- monoclinic Ca₂O₄Zr (C2/m): ML-r2SCAN, quasi-harmonic to first order mean linear thermal expansion coefficient at 300 K from r2SCAN 9.6 ppm/°C
- GeH2TeO6 (P1): ML-r2SCAN, quasi-harmonic to first order mean linear thermal expansion coefficient at 300 K from r2SCAN 10.2 ppm/°C
- orthorhombic Au₄Ca₃In₄ (Immm): ML-r2SCAN, quasi-harmonic to first order mean linear thermal expansion coefficient at 300 K from r2SCAN 17.7 ppm/°C
- orthorhombic Co₇PtSi₁₆ (Pnnm): ML-r2SCAN meta-GGA average linear thermal expansion coefficient at 300 K 8.2 ppm/°C
- hexagonal NNb₃Te₃ (P6₃/m): ML-r2SCAN, quasi-harmonic to first order mean linear thermal expansion coefficient at 300 K from r2SCAN 9.6 ppm/°C
- cubic Cl₄K₂Mg (Fd3̄m): ML-r2SCAN+rVV10, quasi-harmonic to first order mean linear thermal expansion coefficient at 300 K from r2SCAN 28.0 ppm/°C
- tetragonal AgPt₇ (P4̄m2): ML-r2SCAN, quasi-harmonic to first order mean linear thermal expansion coefficient at 300 K from r2SCAN 9.8 ppm/°C
- Rh2P (P-62m): ML-r2SCAN meta-GGA average linear thermal expansion coefficient at 300 K 10.4 ppm/°C
- Cu2AuPSe4 (I-42m): ML-r2SCAN+rVV10, quasi-harmonic to first order mean linear thermal expansion coefficient at 300 K from r2SCAN 10.7 ppm/°C
- tetragonal Au₁₄BaFe₂Ga (I4/mmm): ML-r2SCAN, quasi-harmonic to first order mean linear thermal expansion coefficient at 300 K from r2SCAN 17.9 ppm/°C
- cubic Bi₁₃InPd₃Rh₄Sb₂ (Im3̄): ML-r2SCAN, quasi-harmonic to first order mean linear thermal expansion coefficient at 300 K from r2SCAN 11.7 ppm/°C
- orthorhombic C₃W₂ (Cmcm): ML-r2SCAN meta-GGA average linear thermal expansion coefficient at 300 K 4.3 ppm/°C
- rhombohedral Ca₃O₉W₂ (R3̄c): ML-r2SCAN meta-GGA average linear thermal expansion coefficient at 300 K 16.0 ppm/°C
- monoclinic Mn₂O₁₂Pa₂Sr₅ (C2/m): ML-r2SCAN, quasi-harmonic to first order mean linear thermal expansion coefficient at 300 K from r2SCAN 11.5 ppm/°C
- GaCo9Sn3Pd3 (P4/mmm): ML-r2SCAN, quasi-harmonic to first order mean linear thermal expansion coefficient at 300 K from r2SCAN 13.9 ppm/°C
- Y7Cu16TaO32 (P2): ML-r2SCAN+U average linear thermal expansion coefficient at 300 K 7.8 ppm/°C
- monoclinic AlO₄Sb (P2₁/c): ML-r2SCAN, quasi-harmonic to first order mean linear thermal expansion coefficient at 300 K from r2SCAN 4.7 ppm/°C
- tetragonal Ba₂Pt₄S₂Sb₅Sc₅ (I4̄m2): ML-r2SCAN meta-GGA average linear thermal expansion coefficient at 300 K 11.2 ppm/°C
- Mg5ZrIn2SbPd14 (Cmmm): ML-r2SCAN, quasi-harmonic to first order mean linear thermal expansion coefficient at 300 K from r2SCAN 14.5 ppm/°C
- CaBi2SnO6 (R3): ML-r2SCAN, quasi-harmonic to first order mean linear thermal expansion coefficient at 300 K from r2SCAN 8.3 ppm/°C
- Sc6MoO12 (R-3): ML-r2SCAN, quasi-harmonic to first order mean linear thermal expansion coefficient at 300 K from r2SCAN 8.3 ppm/°C
- triclinic Ba₅CaHf₃MoO₁₅ (P1̄): ML-r2SCAN, quasi-harmonic to first order mean linear thermal expansion coefficient at 300 K from r2SCAN 9.1 ppm/°C
- WNi2 (Immm): ML-r2SCAN, quasi-harmonic to first order mean linear thermal expansion coefficient at 300 K from r2SCAN 7.9 ppm/°C
- hexagonal CaP₄Rh₆ (P6/mmm): ML-r2SCAN, quasi-harmonic to first order mean linear thermal expansion coefficient at 300 K from r2SCAN 9.7 ppm/°C
- monoclinic As₅La₆P (C2/m): ML-r2SCAN, quasi-harmonic to first order mean linear thermal expansion coefficient at 300 K from r2SCAN 9.9 ppm/°C
- trigonal CdMnNd₂O₆ (P3m1): ML-r2SCAN+U average linear thermal expansion coefficient at 300 K 8.1 ppm/°C
- orthorhombic GeO₅Y₂ (Cmc2₁): ML-r2SCAN meta-GGA average linear thermal expansion coefficient at 300 K 5.5 ppm/°C
- orthorhombic BiScSrTe₄ (Pnma): ML-r2SCAN, quasi-harmonic to first order mean linear thermal expansion coefficient at 300 K from r2SCAN 15.8 ppm/°C
- hexagonal Cu₃Fe₄Mn₃Sn₆ (P6₃/mcm): ML-r2SCAN, quasi-harmonic to first order mean linear thermal expansion coefficient at 300 K from r2SCAN 17.0 ppm/°C
- orthorhombic GaHfSiY₂ (Cmc2₁): ML-r2SCAN, quasi-harmonic to first order mean linear thermal expansion coefficient at 300 K from r2SCAN 9.2 ppm/°C
- tetragonal FePbTe (P4/nmm): ML-r2SCAN+rVV10 average linear thermal expansion coefficient at 300 K 19.2 ppm/°C
- tetragonal FeIr₃LaSr (I4₁/amd): ML-r2SCAN meta-GGA average linear thermal expansion coefficient at 300 K 8.9 ppm/°C